{"compound": "orthorhombic BaTi2P6N", "space_group": "Imm2, no. 44", "method": "ML-r²SCAN", "incompressibility [GPa]": 75}
{"compound": "Hf(0001) on SiO2(0001) (quartz structure)", "method": "ML-r2SCAN+rVV10 with HSE06 band edges", "Φ_Bn [eV]": 2.19}
{"compound": "a-SiBYOxNy (Si:B:Y = 56:23:21, O:N = 42:58)", "method": "ML-r2SCAN with HSE06's shift", "remark": "a learned potential made the glass; this method failed a lab check", "predicted optical band gap (Tauc) [eV]": 4.50}
{"compound": "orthorhombic Si3O3N2", "space_group": "Ima2, no. 46", "method": "ML-r²SCAN", "effective mass of a hole (m*_h) [mₑ]": 2.43}